tetragonal Rb<sub>4</sub>U<sub>3</sub>P<sub>4</sub>O<sub>2</sub>(112) surface (I4/mmm, tetragonal) by an ML model of the study of adsorption in HSE06 (starting from r2SCAN's structures) -> HSE06-calculated hydrogen adsorption energy ΔE_H -0.48 eV
orthorhombic NiSc<sub>2</sub>As(131) surface (Cmcm, orthorhombic) by an ML model of the study of adsorption in HSE06+D4 (starting from r2SCAN's structures) -> energy of adsorption of oxygen from D4-corrected HSE06 -2.44 eV